# Predictions of a model fitted to DFT for materials that may not exist (not calculations)

compound & space group & functional & result \\
\hline
AtIn12Mg4P6 & I-43m, No. 217 & ML-r2SCAN, quasi-harmonic to first order & mean linear thermal expansion at 300 K by r2SCAN 11.1 10⁻⁶/K \\
BC2Cr3 & Cmcm, No. 63 & ML-r2SCAN, quasi-harmonic to first order & mean linear thermal expansion at 300 K by r2SCAN 6.2 10⁻⁶/K \\
AsNi2Sc5 & I4/mcm, No. 140 & ML-r2SCAN & mean linear thermal expansion at 300 K 13.8 ppm/K \\
ordered ZrSi0.75Ge0.25O4 & I4_1/amd, No. 141 & ML-r2SCAN, quasi-harmonic to first order & mean linear thermal expansion at 300 K by r2SCAN 3.3 10⁻⁶/K \\
AlLa5Ni4O20Sr5 & I4/mmm, No. 139 & ML-r2SCAN, quasi-harmonic to first order & mean linear thermal expansion at 300 K by r2SCAN 12.3 10⁻⁶/K \\
As4Ca4FKNa4O16 & I-4, No. 82 & ML-r2SCAN, quasi-harmonic to first order & mean linear thermal expansion at 300 K by r2SCAN 18.0 10⁻⁶/K \\
Ru2GaN & P63/mmc & ML-r2SCAN, quasi-harmonic to first order & mean linear thermal expansion at 300 K by r2SCAN 9.2 10⁻⁶/K \\
Pu5S6Se2Ta & P6_3/mmc, No. 194 & ML-r2SCAN+rVV10 & mean linear thermal expansion at 300 K 11.1 ppm/K \\
Ti2AsPb2O9 & I41/a & ML-r2SCAN, quasi-harmonic to first order & mean linear thermal expansion at 300 K by r2SCAN 9.2 10⁻⁶/K \\
TiZnZr2 & P4/mmm, No. 123 & ML-r2SCAN & mean linear thermal expansion at 300 K 8.9 ppm/K \\
ordered YMg3.5Zn0.5Rh7O16 & P-1, No. 2 & ML-r2SCAN & mean linear thermal expansion at 300 K 6.1 ppm/K \\
ordered Mg0.25Hg0.25Zn0.5Te & I-42m, No. 121 & ML-r2SCAN+rVV10, quasi-harmonic to first order & mean linear thermal expansion at 300 K by r2SCAN 6.8 10⁻⁶/K \\
FGe4Na5O16Pr4 & P-1, No. 2 & ML-r2SCAN, quasi-harmonic to first order & mean linear thermal expansion at 300 K by r2SCAN 13.5 10⁻⁶/K \\
AcC8La3Mn4Ru4 & R3m, No. 160 & ML-r2SCAN, quasi-harmonic to first order & mean linear thermal expansion at 300 K by r2SCAN 7.2 10⁻⁶/K \\
Al2ZnZr & P4/mmm, No. 123 & ML-r2SCAN & mean linear thermal expansion at 300 K 10.8 ppm/K \\
NbO4Tl & P2/c, No. 13 & ML-r2SCAN, quasi-harmonic to first order & mean linear thermal expansion at 300 K by r2SCAN 5.8 10⁻⁶/K \\
Mg4O9V2 & P-3c1, No. 165 & ML-r2SCAN, quasi-harmonic to first order & mean linear thermal expansion at 300 K by r2SCAN 10.2 10⁻⁶/K \\
HfO4Zn2 & Imma, No. 74 & ML-r2SCAN & mean linear thermal expansion at 300 K 7.4 ppm/K \\
Ga4LaRh & Pmma, No. 51 & ML-r2SCAN, quasi-harmonic to first order & mean linear thermal expansion at 300 K by r2SCAN 13.2 10⁻⁶/K \\
Ta4Ag4BiO6F14 & P2/m & ML-r2SCAN, quasi-harmonic to first order & mean linear thermal expansion at 300 K by r2SCAN 11.9 10⁻⁶/K \\
Mn2Se & P4/nmm & ML-r2SCAN+rVV10 & mean linear thermal expansion at 300 K 19.0 ppm/K \\
BaCo12Ge7 & R-3, No. 148 & ML-r2SCAN+rVV10, quasi-harmonic to first order & mean linear thermal expansion at 300 K by r2SCAN 12.7 10⁻⁶/K \\
Sr6SnO8 & Fm-3m & ML-r2SCAN & mean linear thermal expansion at 300 K 10.6 ppm/K \\
ordered Cd0.5Hg0.5Sb2 & Pm, No. 6 & ML-r2SCAN+rVV10 & mean linear thermal expansion at 300 K 8.8 ppm/K \\
CuYZr & C2/m, No. 12 & ML-r2SCAN & mean linear thermal expansion at 300 K 10.2 ppm/K \\
Be4CaMgP4 & P-3m1, No. 164 & ML-r2SCAN+rVV10 & mean linear thermal expansion at 300 K 11.4 ppm/K \\
ordered Ti10Sn0.5Ge0.5S18 & P3m1, No. 156 & ML-r2SCAN+rVV10, quasi-harmonic to first order & mean linear thermal expansion at 300 K by r2SCAN 13.5 10⁻⁶/K \\
GeHfTi & Pnma, No. 62 & ML-r2SCAN, quasi-harmonic to first order & mean linear thermal expansion at 300 K by r2SCAN 8.1 10⁻⁶/K \\
Co4HfMn4P4 & Cmme, No. 67 & ML-r2SCAN & mean linear thermal expansion at 300 K 11.6 ppm/K \\
LaSe8Ti4 & C2, No. 5 & ML-r2SCAN, quasi-harmonic to first order & mean linear thermal expansion at 300 K by r2SCAN 10.8 10⁻⁶/K \\
B2C5Sr & Immm, No. 71 & ML-r2SCAN, quasi-harmonic to first order & mean linear thermal expansion at 300 K by r2SCAN 6.0 10⁻⁶/K \\
MnMg4 & Cmmm & ML-r2SCAN, quasi-harmonic to first order & mean linear thermal expansion at 300 K by r2SCAN 19.8 10⁻⁶/K \\